formula & space group & case & functional & remark & result \\
\hline
yttrium pyrogermanate (Y$_2$Ge$_2$O$_7$) & P$\bar{4}$, #81 & - & ML-r2SCAN & - & static dielectric constant κ 12.8 \\
Ba3Hf2Cu6Ir3 & I-4m2 & - & ML-r2SCAN & - & free-carrier plasma frequency 2.63 eV \\
Cd$_3$In$_2$Te$_6$ & C2, #5 & - & ML-r2SCAN & - & electronic part of the relative permittivity at the r²SCAN level 8.1 \\
Pt on AlGaSb2(001) & - & - & ML-r2SCAN & - & specific interface energy γ$_i$ -2.50 J/m² \\
MgBe4Se2S3 & Cmc21 & - & ML-r²SCAN+rVV10 & - & formation energy -1.17 eV/atom \\
K$_4$NaTl$_3$Te$_4$F$_{24}$ & P312, #149 & - & ML-r2SCAN & - & effective hole mass 7.4 m0 \\
Ba$_7$Pb$_2$Mn$_{12}$O$_{15}$(CN$_2$)$_6$N$_8$ & P1, #1 & - & ML-PBE0 & - & predicted band gap 2.82 eV \\
a-Ga$_{0.03}$Si$_{0.34}$Te$_{0.16}$Se$_{0.47}$ & - & - & ML-HSE06 & a learned potential made the glass & predicted band gap excluding tail states 2.46 eV \\
CaMnHgP$_2$ & P2$_1$/m, #11 & (1 1 $\bar{1}$)-oriented surface & ML-r2SCAN & - & valence band maximum below the vacuum level 4.14 eV \\
In0.9375Ga0.0625P/In0.125Al0.875As0.9375Sb0.0625 on InP(001) & - & - & ML-HSE06 + spin-orbit coupling & this method failed a lab check & valence band offset E$_v$(In$_{0.9375}$Ga$_{0.0625}$P) − E$_v$(In$_{0.125}$Al$_{0.875}$As$_{0.9375}$Sb$_{0.0625}$) -0.17 eV \\
germanium (Ge) & P6$_3$/mmc, #194 & migration of the Ge interstitial, path: the easiest & ML-r²SCAN on a learned potential's paths & - & activation barrier for hopping 0.25 eV \\
Sc7MoW2C14N24 & P1 & - & ML-r2SCAN & - & average linear thermal expansion coefficient at 300 K 4.0 ×10⁻⁶ K⁻¹ \\
NaPrBr4 & Pnma & - & ML-HSE06 & 4f levels left out & predicted band gap 4.55 eV \\
amorphous SiO2/HfO2 with an oxide layer of 75% B and 25% Nd & - & - & ML-r2SCAN & a learned potential made the glass; this method failed a lab check; the HfO2 is largely crystalline & gate threshold voltage shift -0.312 V \\
Zr$_3$C$_2$Bi$_2$ & R$\bar{3}$m, #166 & - & ML-r2SCAN & - & ρ(300 K) 24.4 μΩ·cm \\
Sc$_3$Mo/a-Al$_2$O$_3$ gate stack, with 2 O/nm² at the interface & - & - & ML-r2SCAN & a learned potential made the glass & unrelaxed work of adhesion 3.84 J/m² \\
two-layer AlSiSe$_3$ & - & - & ML-r²SCAN+rVV10 & this method failed a lab check & interlayer separation energy 0.246 J/m² \\
Li(110) on ReB2(10−10) (rhenium diboride structure) & - & - & ML-r²SCAN+rVV10 & this method failed a lab check & work of separation (WoS) 2.93 J/m² \\
Ca2Bi2Se5 & P-3m1 & Sn on Bi's site & ML-DD-RSH-CAM & further charges may be stable & E(+1/0) - E$_{VBM}$ 0.64 eV \\
Na2NpBr6 & P-43m & - & ML-r²SCAN+rVV10 & - & shear modulus μ 5.7 GPa \\
cubic Ir(100)/trigonal Pr$_2$O$_2$S(0001) contact, lattice match 4 & - & - & ML-r²SCAN+rVV10 with HSE06 band edges & this method failed a lab check; 4f levels left out & electron barrier height 1.93 eV \\
crystalline NbC/a-HfO$_2$ gate stack & - & - & ML-r2SCAN & a learned potential made the glass & unrelaxed work of adhesion 1.63 J/m² \\
Si$_8$Sn$_3$S$_{18}$O$_4$ & C2/c, #15 & - & ML-r2SCAN & without LO-TO splitting & highest phonon wavenumber at q = 0 (without LO–TO splitting) 1025 cm-1 \\
In$_2$GeTe & P$\bar{4}$m2, #115 & - & ML-r2SCAN & - & formation energy -0.22 eV/atom \\